Machine-learning estimates, not calculations

cubic GeTe(100) with a MgCu2-type ZrW2(110) overlayer by estimated r2SCAN+rVV10 (remark: this method failed a lab check: work of separation) -> work of separation W_sep 3.38 J m-2
I-42d ZnSnP2(100) on Pca21 CoAsS(010) by estimated r2SCAN+rVV10 -> work of separation W_sep 1.04 J m-2
Pm-3m LaCd(100) on Fdd2 Ba3P4(010) by estimated r2SCAN+rVV10 (remark: this method failed a lab check: work of separation) -> work of separation W_sep 1.27 J m-2
hexagonal PbI2(0001) with a monoclinic Al2O3(100) overlayer by estimated r2SCAN+rVV10 -> work of separation W_sep 0.22 J m-2
CuPd(110) on NaTaO3(001) (orthorhombic perovskite structure) by estimated r2SCAN+rVV10 (remark: this method failed a lab check: a work of adhesion's change between two substrates) -> work of separation W_sep 1.09 J m-2
hexagonal Sc2O2S(0001) with a monoclinic Co2Al9(011) overlayer by estimated r2SCAN+rVV10 (remark: this method failed a lab check: work of separation) -> work of separation W_sep 1.45 J m-2
rhombohedral ZnGeO3(0001) with a trigonal Sb2Te(0001) overlayer by estimated r2SCAN+rVV10 (remark: this method failed a lab check: work of separation) -> work of separation W_sep 0.43 J m-2
tetragonal RbAlF4(100) with a trigonal Ta2C(10-10) overlayer by estimated r2SCAN+rVV10 (remark: this method failed a lab check: work of separation) -> work of separation W_sep 1.14 J m-2
cubic NiMnSb(111) with a tetragonal TiAl(001) overlayer by estimated r2SCAN+rVV10 -> work of separation W_sep 3.74 J m-2
marcasite-type OsSb2(010) with an orthorhombic BaZnOS(110) overlayer by estimated r2SCAN+rVV10 -> work of separation W_sep 1.19 J m-2
cubic YbHg(100) with a pyrochlore Bi2Ir2O7(100) overlayer by estimated r2SCAN+rVV10 -> work of separation W_sep 3.74 J m-2
orthorhombic Rb2P3(001) with a trigonal Ag2F(10-10) overlayer by estimated r2SCAN+rVV10 (remark: this method failed a lab check: work of separation) -> work of separation W_sep 0.61 J m-2
cubic NbO(100) with an orthorhombic Ni3B(010) overlayer by estimated r2SCAN+rVV10 -> work of separation W_sep 4.57 J m-2
Pt(111) on HfSi2(101) (C49 structure) by estimated r2SCAN+rVV10 (remark: this method has passed no lab check, and failed one on pairs that react) -> work of separation W_sep 4.28 J m-2
cubic BaF2(110) with a SnSe(100) (Pnma) overlayer by estimated r2SCAN+rVV10 -> work of separation W_sep 0.29 J m-2
body-centered cubic Nb(110) with a tetragonal Ir3Si(101) overlayer by estimated r2SCAN+rVV10 -> work of separation W_sep 5.7 J m-2